Predictions of a model fitted to DFT for known or invented materials (not simulated directly)

tetragonal MnMo2Si2 [P4/mbm] by ML-r2SCAN => ħω_p 2.65 eV
monoclinic W3RhCa3F21 [P21] by ML-HSE06 => electronic dielectric constant 2.22
In0.25Ga0.75As0.1875Sb0.8125/CdS0.9375Te0.0625 on In0.9375Al0.0625As(001) by ML-HSE06+SOC (remark: this method failed a lab check) => band offset CBM(CdS0.9375Te0.0625) − CBM(In0.25Ga0.75As0.1875Sb0.8125) -0.30 eV
ScRhB3 [Cmcm], (010) surface by an ML model of the study of adsorption in HSE06+D4 (starting from r2SCAN's structures) => F adsorption energy (HSE06+D4) -0.87 eV
orthorhombic Al3Sr [Pmmn], (010) facet by ML-r2SCAN => E_surf 0.82 J m-2
orthorhombic InZnTe [Imm2], (010) facet by ML-RPBE => RPBE-calculated adsorption energy E_ads for CH3 1.41 eV
monolayer antimonene on Mo(111) by ML-r2SCAN+rVV10 => work per unit area to rigidly separate the interface 4.08 J m-2
orthorhombic vanadium monoboride [Cmcm], (110) facet by ML-r2SCAN => E_surf 3.75 J m-2
tetragonal Be2La2SrP4ON10 [P4bm] by ML-r2SCAN and HSE06 => static dielectric constant κ 13.1
HfMo2/β-Ga2O3(-201) by ML-r2SCAN => interfacial energy -2.84 J m-2
monoclinic As2Te3(100) deposited on rhombohedral NaLuS2(10-14) by ML-r2SCAN+rVV10 with HSE06 band edges => band offset VBM(As2Te3) − VBM(NaLuS2) 0.77 eV
La2PdO5 [P21] by ML-r2SCAN => predicted band gap 0.91 eV